Surrogate-model predictions

film of CsCl-type NdCd(110) on hexagonal Tb(0001)
functional: ML-r²SCAN+rVV10
work of separation (WoS): 2.22 J m-2